## amorphous Y83Ge17 oxynitride with 50% N
ML-r2SCAN+rVV10 results
remark: a learned potential made the glass
Young's modulus: 108 GPa